Surrogate-model predictions

{"compound": "zinc-blende InP", "space_group": "F-43m", "system": "P substituting for In next to interstitial Li", "method": "ML-HSE06", "binding energy (positive if they attract) (P_In(+2) + Li_i(+1) → P_In–Li_i(+3)) [eV]": -0.64}
{"compound": "cubic Sc2O3", "space_group": "Ia-3", "system": "O vacancy and Ti occupying one Sc site on neighbouring sites", "method": "estimated HSE06", "remark": "shallow levels aren't counted", "transition level above valence band (+2/+1) [eV]": 3.62}
{"compound": "o-HfO2", "space_group": "Pca21", "system": "nearest-neighbour pair of one Cr atom in an interstitial position and the Lu_Hf substitutional defect", "method": "surrogate HSE06", "remark": "shallow levels aren't counted", "(-3/-4) level measured from the valence band maximum [eV]": 6.05}
{"compound": "c-Si", "system": "substitutional C on the Si sublattice next to an extra, interstitial Mn atom", "method": "ML-HSE06", "binding energy for E_F pinned at the conduction band's bottom [eV]": 0.19}
{"compound": "TiC", "system": "As_C with a neighbouring V_C, rock-salt", "method": "ML-estimated r2SCAN", "migration barrier [eV]": 4.91}
{"compound": "monoclinic ZrO2", "system": "nearest-neighbor pair of interstitial O and a Na_i interstitial", "method": "ML-estimated HSE06", "remark": "shallow levels aren't counted", "+1/-1 ionization level above the VBM [eV]": 2.17}
{"compound": "diamond", "system": "Y atom occupying a C site next to a N interstitial", "method": "ML-HSE06", "remark": "shallow levels aren't counted", "ε(0/-1) referenced to the valence band edge [eV]": 3.89}
{"compound": "Si3N4", "system": "0 state of the interstitial B atom, β-phase", "method": "ML-estimated r2SCAN", "rate-limiting migration barrier [eV]": 1.09}
{"compound": "2H-WS2", "space_group": "P63/mmc", "system": "nearest-neighbour pair of one Ca atom in place of a host W atom and the O_i defect", "method": "ML-estimated HSE06", "remark": "shallow levels aren't counted", "transition level below conduction band (0/-1) [eV]": 0.97}
{"compound": "wurtzite AlN", "system": "nearest-neighbour configuration of a single Ni interstitial and a single Ni interstitial", "method": "estimated HSE06", "binding energy of the neutral pair [eV]": 0.46}
{"compound": "α-BeO", "system": "interstitial Fe next to interstitial H", "method": "ML-estimated HSE06", "remark": "shallow levels aren't counted", "+4/+3 ionization level above the VBM [eV]": 0.81}
{"compound": "wurtzite ZnO", "system": "interstitial C next to interstitial H", "method": "ML-predicted HSE06", "remark": "shallow levels aren't counted", "transition level above valence band (+2/+1) [eV]": 0.78}
{"compound": "α-quartz GeO2", "space_group": "P3121", "system": "B on Ge's site next to interstitial K", "method": "ML-estimated HSE06", "E_B (neutral) [eV]": 5}
{"compound": "zinc-blende ZnTe", "system": "single C atom replacing Zn paired with one F atom in place of a host Te atom at nearest-neighbour distance", "method": "ML-HSE06", "fixed-charge binding energy for C_Zn(0) + F_Te(-1) → C_Zn–F_Te(-1) [eV]": 1.34}
{"compound": "4H-SiC", "system": "nearest-neighbour configuration of the C monovacancy and one Cu atom in an interstitial position", "method": "ML-estimated HSE06", "neutral binding energy [eV]": 2.97}
{"compound": "InGaZnO4", "space_group": "P2/m", "system": "complex of an Al_Ga substitution and a manganese atom occupying an indium site, an ordered alloy", "method": "surrogate HSE06", "binding energy (attraction positive) for Al_Ga(0) + Mn_In(0) → Al_Ga–Mn_In(0) [eV]": 0.01}